Surrogate-model predictions

| Compound | Space group | System | Functional | Remark | Result |
|---|---|---|---|---|---|
| 4H-SiC | P63mc | Ge on Si's site next to Pt on C's site | ML-HSE06 | shallow levels aren't counted | transition level above valence band (-1/-2) 2.95 eV |
| monoclinic HfO2 | - | Ca at the Hf position paired with Ca at the Hf position | ML-estimated HSE06 | - | binding energy (positive if they attract) (Ca_Hf(-2) + Ca_Hf(0) → Ca_Hf–Ca_Hf(-2)) 0.86 eV |
| ordered Hf0.5Zr0.5O2 | Pc, #7 | Fe at the Zr position paired with an interstitial Fe atom, ordered alloy structure | ML-predicted HSE06 | shallow levels aren't counted | transition level above valence band (-1/-2) 4.15 eV |
| Al2O3 | C2/m | Nb migration by the interstitial mechanism, θ-phase, charge +3 | ML-estimated r²SCAN | - | migration barrier 1.53 eV |
| zincblende CdTe | F-43m, #216 | Na at the Cd position paired with P at the Te position | ML-estimated HSE06 | - | binding energy (positive if they attract) (Na_Cd(-1) + P_Te(-1) → Na_Cd–P_Te(-2)) -0.15 eV |
| B4 ZnO | - | Ge at the Zn position paired with Zr at the Zn position | surrogate HSE06 | - | binding energy (positive if they attract) (Ge_Zn(+2) + Zr_Zn(+2) → Ge_Zn–Zr_Zn(+4)) -1.63 eV |
| beta-Si3N4 | P63/m | Al on Si's site next to interstitial Cr | estimated HSE06 | shallow levels aren't counted | transition level above valence band (-1/-2) 5.61 eV |
| zincblende InP | F-43m, #216 | Ge at the In position paired with an interstitial Cu atom | ML-estimated HSE06 | - | binding energy (positive if they attract) (between neutral defects) -0.24 eV |
| diamond cubic Si | - | substitutional As atom paired with an interstitial Cu atom | ML-HSE06 | - | binding energy (positive if they attract) (As_Si(+1) + Cu_i(0) + e⁻ → As_Si–Cu_i(0)) 0.43 eV |
| zircon-type HfSiO4 | - | V_O-mediated Se_O diffusion, q=+2 | ML-estimated HSE06 | - | migration barrier 3.19 eV |
| rhombohedral YOF | - | Fe hopping between interstitial positions, q=+3 | estimated r²SCAN | - | migration barrier 2.17 eV |
| cuprite Cu2O | - | Cr hopping between interstitial positions, q=+3 | ML-predicted HSE06 | - | migration barrier 0.78 eV |
| β-Ga2O3 | - | Bi hopping between interstitial positions, q=+1 | ML-HSE06 | - | migration barrier 0.93 eV |
| h-BN | P63/mmc | Ag on B's site next to Sb on B's site | surrogate HSE06 | shallow levels aren't counted | transition level above valence band (-1/-2) 4.1 eV |
| zincblende GaAs | - | W hopping between interstitial positions, q=+1 | estimated r²SCAN | - | migration barrier 1.32 eV |
| hexagonal La2O3 | P-3m1, #164 | F at the O position paired with an interstitial Na atom | ML-estimated HSE06 | - | binding energy (positive if they attract) (Fermi level at mid-gap) -0.1 eV |
| diamond-cubic Ge | - | substitutional Mg atom paired with a substitutional Te atom | surrogate HSE06 | - | binding energy (positive if they attract) (between neutral defects) 3.03 eV |
| ZrO2 | P42/nmc | Cd migration by the vacancy mechanism, tetragonal, on Zr's site, paired with a vacancy of Zr, charge -6 | surrogate HSE06 | - | migration barrier 2.73 eV |
| orthorhombic NiSi | - | V_Si-mediated Cl_Si diffusion | estimated r²SCAN | - | migration barrier 1.56 eV |
| cubic GaP | - | Li at the Ga position paired with Mo at the Ga position | surrogate HSE06 | - | binding energy (positive if they attract) (Li_Ga(-1) + Mo_Ga(+1) → Li_Ga–Mo_Ga(0)) 1.19 eV |
| tetragonal SnO | - | V_O-mediated Te_O diffusion, q=0 | ML-HSE06 | - | migration barrier 2.44 eV |
| wurtzite GaN | - | Si at the Ga position paired with W at the Ga position | ML-predicted HSE06 | - | binding energy (positive if they attract) (Si_Ga(+1) + W_Ga(+3) → Si_Ga–W_Ga(+4)) -1.43 eV |
| garnet Y3Al5O12 | - | Fe hopping between interstitial positions, q=0 | ML-r²SCAN | - | migration barrier 0.52 eV |
| wurtzite AlN | P63mc | Ca on Al's site next to Te on N's site | ML-HSE06 | shallow levels aren't counted | transition level below conduction band (+2/+1) 4.41 eV |
| bixbyite In2O3 | - | B at the In position paired with Ti at the In position | estimated HSE06 | shallow levels aren't counted | transition level above valence band (+2/+1) 0.48 eV |
| ZnTe | F-43m | interstitial Cr next to interstitial vanadium (V, which isn't a vacancy) | estimated HSE06 | - | binding energy (positive if they attract) (Fermi level at the conduction band's bottom) 0.5 eV |
| InGaZnO4 | P2/m | P on O's site next to Y on Zn's site, an ordered alloy | estimated HSE06 | shallow levels aren't counted | transition level above valence band (+1/0) 1.75 eV |
| zincblende BAs | - | V_B-mediated Ni_B diffusion, q=-2 | ML-predicted r²SCAN | - | migration barrier 3.41 eV |
| C | Fd-3m, #227 | substitutional B atom paired with an interstitial Cl atom | estimated HSE06 | shallow levels aren't counted | transition level above valence band (+1/0) 0.03 eV |
| α-quartz GeO2 | - | vanadium hopping between interstitial positions, q=+3 | ML-r²SCAN | - | migration barrier 1.02 eV |
| α-quartz SiO2 | P3221 | vacancy of Si next to interstitial K | ML-HSE06 | - | binding energy (positive if they attract) (v_Si(-4) + K_i(+1) → v_Si–K_i(-3)) 5.21 eV |
| cubic ZnSe | - | B at the Zn position paired with Nb at the Zn position | ML-estimated HSE06 | shallow levels aren't counted | transition level above valence band (+1/0) 1.96 eV |